{"formula": "TaN (10-10) (P-6m2) on an orthorhombic Cu2ZnSiS4 (010) substrate", "xc": "ML-r2SCAN+rVV10", "remark": "this method failed a lab check", "work of separation (WoS) [J/m^2]": 0.58}
{"formula": "cubic BeSe (100) on a cubic CoAl (100) substrate", "xc": "ML-r2SCAN+rVV10", "remark": "this method failed a lab check", "work of separation (WoS) [J/m^2]": 3.12}
{"formula": "orthorhombic CuSe2 (010) on an orthorhombic BaCO3 (001) substrate", "xc": "ML-r2SCAN+rVV10", "remark": "this method failed a lab check", "work of separation (WoS) [J/m^2]": 0.28}
{"formula": "I-42d ZnGeAs2(110) on F-43m AlSb(110)", "xc": "ML-r2SCAN+rVV10", "remark": "this method failed a lab check", "work of separation (WoS) [J/m^2]": 0.92}
{"formula": "antifluorite K2Te (111) on a B1 LiH (100) substrate, lattice match 2", "xc": "ML-r2SCAN+rVV10", "remark": "this method failed a lab check", "work of separation (WoS) [J/m^2]": 0.16}
{"formula": "orthorhombic MgSiN2 (100) on a high-temperature BaGeO3 (001) substrate", "xc": "ML-r2SCAN+rVV10", "remark": "this method failed a lab check", "work of separation (WoS) [J/m^2]": 1.50}
{"formula": "hexagonal WC (10-10) on a rhombohedral NaInS2 (10-14) substrate", "xc": "ML-r2SCAN+rVV10", "remark": "this method failed a lab check", "work of separation (WoS) [J/m^2]": 0.86}
{"formula": "tetragonal Rb2CaH4 (001) on a cubic Ca3SnO (100) substrate", "xc": "ML-r2SCAN+rVV10", "remark": "this method failed a lab check", "work of separation (WoS) [J/m^2]": 0.58}